Machine-learning estimates, not calculations

Task: estimate the estimated HSE06 result for Br on O's site next to Se on O's site in wurtzite ZnO.
Answer: binding energy when E_F lies at the valence band's top -0.32 eV

Task: estimate the ML-estimated HSE06 result for La substituting for Sn adjacent to a single Nb atom replacing Sn in rutile SnO2 (remark: shallow levels aren't counted).
Answer: transition level above valence band (+1/0) 0.44 eV

Task: estimate the ML-r2SCAN result for Be_int with charge +2 in CdTe (zinc-blende).
Answer: energy barrier for diffusion (excluding formation) 0.61 eV

Task: estimate the ML-estimated HSE06 result for a complex of one As atom in place of a host Ca atom and interstitial N at nearest-neighbour separation in CaF2 (Fm-3m) (remark: shallow levels aren't counted).
Answer: position of the +2/+1 level above the VBM 3.19 eV

Task: estimate the estimated HSE06 result for the Ca_Ga-Mo_Ga complex in β-Ga2O3.
Answer: binding energy (positive if they attract) (Fermi level at the conduction band's bottom) 0.06 eV

Q: What does ML-HSE06 give for Bi on the C sublattice with the Sn_C substitutional defect as its nearest neighbour in 4H-SiC (P63mc) (remark: shallow levels aren't counted)?
A: The ε(+2/+1) − E_V is 0.6 eV.

Task: estimate the ML-HSE06 result for the nearest-neighbour configuration of a single Si atom replacing In and the In_i defect in bixbyite In2O3.
Answer: binding energy (positive if they attract) (Si_In(+1) + In_i(+1) → Si_In–In_i(+2)) 1.3 eV

Task: estimate the surrogate HSE06 result for a single Ga atom replacing Si immediately neighbouring Ga at a site normally held by Si in β-Si3N4 (P63/m).
Answer: charge-neutral pair binding energy 0.38 eV